These calculated values have been blurred a little, so none is exact

When a complex of a B-on-Si substitution and a vanadium-on-Si substitution in 4H-SiC (P6₃mc) is calculated with approximate HSE06, the complex binding energy for (B_Si–vanadium_Si)¹⁻ from B_Si¹⁻ + vanadium_Si⁰ (> 0 is attractive) is 0.25 eV.